# Approximate values from a learned model for materials that may not exist (not first-principles results)

At the ML-HSE06 hybrid DFT level, the (11-1) face of monoclinic LaNbO4 (space group C2/c, No. 15) (from the bulk band edges) shows an E_vac − E_VBM of 6.18 eV. At the ML-r²SCAN+rVV10 with HSE06 band edges level, F on Se's site in Mg2CdSe3 (space group Cc) (in the growth that favours it most) (remark: further charges may be stable) shows a formation energy with the Fermi level at midgap of 1.24 eV. According to ML-r²SCAN+rVV10, monoclinic C14H8Br2O2 (space group P2/c, No. 13) has an electron band mass of 4.2 m₀. According to ML-r2SCAN meta-GGA, amorphous Sn78Sr18Ge4 oxide (remark: a learned potential made the glass) has a static dielectric constant ε0 of 13.9.